Q: What does ML-r2SCAN give for the neutral O vacancy in Mg2CuO3 (Immm, #71) (O-rich)?
A: The formation energy is 3.54 eV.

Task: estimate the ML-r2SCAN+U result for the neutral S vacancy in spinel MnSc2S4 (S-rich).
Answer: formation energy 4.45 eV

Task: estimate the ML-r2SCAN result for the neutral O vacancy in Sr6Ga6Cu2Mo2O21 (P-42m, #111) (O-rich).
Answer: formation energy 3.73 eV

Task: estimate the ML-HSE06+D3 result for the neutral S vacancy in ThPb2S4 (P2/c, #13) (S-rich).
Answer: formation energy 3.04 eV

Q: What does ML-r2SCAN give for the neutral B vacancy in Os21Ge2B6 (Fm-3m, #225) (B-rich)?
A: The formation energy is 1.33 eV.

Q: What does ML-r2SCAN give for the neutral Y vacancy in Y3Ag4Al2 (C2/m, #12) (Y-rich)?
A: The formation energy is 2.79 eV.

Q: What does ML-r2SCAN give for a neutral Mg vacancy in Mg8B6Zn (R-3) (Mg-rich)?
A: The formation energy is 0.89 eV.

Task: estimate the ML-r2SCAN result for the neutral Cu vacancy in Cu4MnS4 (Pcca, #54) (Cu-rich).
Answer: formation energy 0.54 eV

Q: What does ML-r2SCAN give for the neutral Pt vacancy in TePd3Pt9Au3 (P63mc, #186) (Pt-rich)?
A: The formation energy is 0.29 eV.

Q: What does ML-r2SCAN give for a neutral Mg vacancy in LaMg2In (Fm-3m) (Mg-rich)?
A: The formation energy is 0.19 eV.

Task: estimate the ML-r2SCAN result for the neutral O vacancy in Mg3Ru2O7 (Cmc21, #36) (O-rich).
Answer: formation energy 3.81 eV

Q: What does ML-r2SCAN give for the neutral N vacancy in Na2AmPa5N10 (Ia-3, #206) (N-rich)?
A: The formation energy is 1.71 eV.